Rough figures, taken from calculations and perturbed at random

crystal & system & method & energy released by the reaction Ba_Hf(-2) + S_O(+2) → Ba_Hf–S_O(0) [eV] \\
\hline
monoclinic HfO2 & complex of S on the O sublattice and one Ba atom in place of a host Hf atom at nearest-neighbour separation & approximate HSE06 & 2.4 \\